Within ML-hybrid DFT (HSE06), IrKLi₆O₆ in R-3m, #166 is found to have a predicted band-gap energy of 1.66 eV.
Within ML-r2SCAN+rVV10, a film of rhombohedral RbTmS₂ (0001) on trigonal MgO₂H₂ (0001) (remark: this method failed a lab check) is found to have a work of separation W_sep of 0.27 J/m².
CaAu4Si2 in Cmmm was studied in ML-DFT (r2SCAN), where its E_f equals -0.40 eV per atom.
Within ML-r2SCAN+U+rVV10, KMn2Cl5 in Cmcm is found to have an effective mass of holes of 5.6 m0.
TlSc3N2 in P63/mmc was studied in ML-DFT (r2SCAN), where its E_f equals -1.59 eV per atom.
the As₈Fe₃Pt(111) surface in P2/m, #10 was studied in ML-DFT (r2SCAN), where its surface formation energy equals 1.15 J/m².
Within ML-r2SCAN+U, Sr4Ca4AlCo7F40 in C2/m is found to have a predicted band-gap energy of 2.43 eV.
Ag₄Au₂Sn in C2/m, #12 was studied in ML-DFT (r2SCAN), where its bulk modulus equals 104 GPa.
Within ML-r2SCAN+rVV10, C₆H₉NaO₈ in P-1, #2 is found to have a modulus of rigidity of 11.5 GPa.
Within ML-r2SCAN+rVV10, amorphous Cu70Si17P13 oxide (remark: a learned potential made the glass) is found to have a volumetric mass density of 4.34 g/cm3.
the spinel Co₂CuS₄(111) surface was studied in ML-DFT (r2SCAN), where its work function Φ equals 4.99 eV.
a-In₉Ge₂₁Te₁₅Se₅₅ (at.%) was studied in ML-r2SCAN+rVV10 (remark: a learned potential made the glass), where its modulus of elasticity in tension equals 19.1 GPa.
the N₉Ta₈W(10-11) surface in R3m, #160 was studied in ML-DFT (r2SCAN), where its work function Φ equals 4.50 eV.
AuIrK₄Sn₉ in P-1, #2 was studied in ML-DFT (PBEsol), where its modulus of rigidity equals 8.5 GPa.
amorphous barium strontium oxide (Sr/(Ba+Sr) = 0.21) was studied in ML-DFT (r2SCAN) (remark: a learned potential made the glass), where its ε_s equals 17.2.
the CoIr₂Rh₉(110) surface in P4/mmm, #123 was studied in ML-RPBE, where its N adsorption energy (RPBE) equals -0.49 eV.